Estimates, from a fitted model

# ML-estimated band gap [eV]; ML-estimated highest phonon frequency [cm^-1]; ML-estimated Young's modulus [GPa]; ML-estimated thermal conductivity [W m⁻¹ K⁻¹]; ML-estimated volume per atom [Å³]
Sr3MgTa2O9: 4.49, 850, 218, 2.98, 12.8
CsZrAgSe3: 1.13, 230, 43.7, 0.52, 28
GdGe66: 0.70, 290, 100, 9.8, 23
MnV2(PO5)2: 2.02, 1200, 128, 2.79, 11.5
SrHo2Zr3O10: 5.13, 790, 225, 1.54, 13.3
Na4YbNd3Te6Se2: 1.59, 180, 44.7, 1.06, 31
BaSb4S7: 1.69, 340, 39.5, 0.78, 26
Rb2Sr(SeO3)2: 5.01, 810, 43.7, 1.15, 18.4
FeK4P2S8: 2.09, 580, 27.2, 1.17, 26
Rb2ReH9: 5.51, 2000, 18.9, 1.65, 13.7
BaSr2O4 (Pbam): 3.59, 590, 101, 1.43, 17.3
Ba2Sr3Yb4Se11: 1.99, 210, 67, 1.09, 29
K3Ga3Si3Sn7S17: 2.47, 520, 35.9, 0.81, 25
NaP5 (Pmc21): 1.80, 550, 31.4, 2.86, 22
Li2EuGeS2.4Se1.6 (I-42m): 2.38, 420, 58, 1.65, 22
ZnSe0.44Te0.56: 2.20, 210, 69, 6.1, 25